Approximate values from a learned model for materials that may not exist:

amorphous P2O5 on SiGe
functional: ML-r2SCAN with hybrid band edges
remark: a learned potential made the glass; this method failed a lab check
electron barrier: 4.05 eV

a-Zr<sub>0.8</sub>Nb<sub>0.2</sub>S<sub>2.1</sub>/InAlAs<sub>2</sub> gate stack
functional: ML-r2SCAN with hybrid band edges
remark: a learned potential made the glass; this method failed a lab check
electron barrier: 0.69 eV

amorphous La0.9Al0.1O0.91N0.39 on 4H-SiC
functional: ML-r2SCAN with hybrid band edges
remark: a learned potential made the glass; this method failed a lab check
electron barrier: -0.28 eV

a-La<sub>0.7</sub>Zn<sub>0.3</sub>O<sub>1.16</sub>N<sub>0.13</sub>/Ge gate stack
functional: ML-r2SCAN with hybrid band edges
remark: a learned potential made the glass; this method failed a lab check
electron barrier: 2.02 eV

amorphous Ba0.7La0.3O1.15 on InGaAs2
functional: ML-r2SCAN with hybrid band edges
remark: a learned potential made the glass; this method failed a lab check
electron barrier: 1.96 eV

amorphous Zr0.8Sr0.2O1.8 on InGaAs2
functional: ML-r2SCAN with hybrid band edges
remark: a learned potential made the glass; this method failed a lab check
electron barrier: 2.57 eV

amorphous CaO on 4H-SiC
functional: ML-r2SCAN with hybrid band edges
remark: a learned potential made the glass; this method failed a lab check
electron barrier: -0.60 eV

a-Sn<sub>0.8</sub>Al<sub>0.2</sub>O<sub>1.9</sub>/monolayer MoS<sub>2</sub> gate stack
functional: ML-r2SCAN with hybrid band edges
remark: a learned potential made the glass; this method failed a lab check
electron barrier: -1.11 eV

a-Co<sub>0.6</sub>Ti<sub>0.4</sub>O<sub>1.7</sub>/GaN gate stack
functional: ML-r2SCAN with hybrid band edges
remark: a learned potential made the glass; this method failed a lab check
electron barrier: 0.85 eV

a-Lu<sub>0.5</sub>Si<sub>0.5</sub>N<sub>1.17</sub>/monolayer WSe<sub>2</sub> gate stack
functional: ML-r2SCAN with hybrid band edges
remark: a learned potential made the glass; this method failed a lab check
electron barrier: 1.33 eV

a-Ba<sub>0.6</sub>Sr<sub>0.4</sub>O/GaN gate stack
functional: ML-r2SCAN with hybrid band edges
remark: a learned potential made the glass; this method failed a lab check
electron barrier: 0.75 eV

a-Si<sub>0.6</sub>Ba<sub>0.4</sub>O<sub>0.97</sub>N<sub>0.42</sub>/4H-SiC gate stack
functional: ML-r2SCAN with hybrid band edges
remark: a learned potential made the glass; this method failed a lab check
electron barrier: 1.34 eV